Estimated by a model fitted to DFT

A Pd_Si substitution beside N at a C site in 4H-SiC [P63mc] was studied in estimated HSE06 (remark: shallow levels aren't counted), where its E(0/-1) − E_VBM equals 1.71 eV.

Within estimated HSE06, the Y_Zr-N_i pair in baddeleyite (ZrO2) (remark: shallow levels aren't counted) is found to have a thermodynamic +3/+2 level above the valence band of 0.25 eV.

Al on Hf's site next to As on Hf's site in HfZrO4 [Pc] (an ordered alloy) was studied in estimated HSE06 (remark: shallow levels aren't counted), where its thermodynamic +2/+1 level above the valence band equals 0.53 eV.

Within surrogate HSE06, F on As's site next to S on As's site in cubic AlAs (remark: shallow levels aren't counted) is found to have a +1/-1 ionization level above the VBM of 1.56 eV.

Within ML-estimated HSE06, a vacancy of O next to interstitial Cr in alpha-Al2O3 [R-3c] (remark: shallow levels aren't counted) is found to have an energy of the +5/+4 transition above the valence band top of 0.93 eV.

Within ML-predicted HSE06, a complex of Lu in place of one La atom and an extra, interstitial Fe atom in hexagonal La2O3 (remark: shallow levels aren't counted) is found to have a transition level above valence band (0/-1) of 5.07 eV.

Within ML-predicted HSE06, B on Si's site next to a vacancy of Si in quartz (SiO2) [P3221] (remark: shallow levels aren't counted) is found to have a transition level above valence band (0/-1) of 2.63 eV.

Within estimated HSE06, the Lu_Hf-V_Hf complex in polar orthorhombic HfO2 (remark: shallow levels aren't counted) is found to have a ε(0/-1) − E_V of 1.08 eV.

Within surrogate HSE06, the Mg_W substitutional defect as a nearest neighbour of one Sr atom in place of a host W atom in bulk 2H-WS2 (remark: shallow levels aren't counted) is found to have a -1/-2 level relative to the VBM of 0.87 eV.

Within ML-estimated HSE06, the V_Mo defect directly beside Y substituting for Mo in 2H-MoS2 (remark: shallow levels aren't counted) is found to have a transition level above valence band (0/-1) of 0.06 eV.

The Cl_As-Si_In complex in CuAu-I ordered InGaAs2 (an ordered alloy) was studied in ML-estimated HSE06 (remark: shallow levels aren't counted), where its transition level above valence band (+2/+1) equals 0.13 eV.

The Hf_Si-Lu_Si pair in β-Si3N4 [P63/m] was studied in estimated HSE06 (remark: shallow levels aren't counted), where its +1/0 ionization level above the VBM equals 0.29 eV.

Within estimated HSE06, a Sn_Ga substitution paired with a Sr_In substitution in InGaZnO4 [P2/m] (an ordered alloy) (remark: shallow levels aren't counted) is found to have a +1/0 charge-state transition energy above the VBM of 0.2 eV.

Within ML-HSE06, a single Na atom replacing Ge adjacent to Na at an interstitial site in rutile GeO2 (remark: shallow levels aren't counted) is found to have a ε(0/-1) − E_V of 1.04 eV.

Within ML-estimated HSE06, F substituting for Se next to an O atom at an interstitial site in cubic ZnSe (remark: shallow levels aren't counted) is found to have a +1/-1 thermodynamic level (from VBM) of 2.21 eV.

The V_In defect with Ta on the In sublattice as its nearest neighbour in c-In2O3 was studied in ML-predicted HSE06 (remark: shallow levels aren't counted), where its +2/-1 thermodynamic level (from VBM) equals 1.45 eV.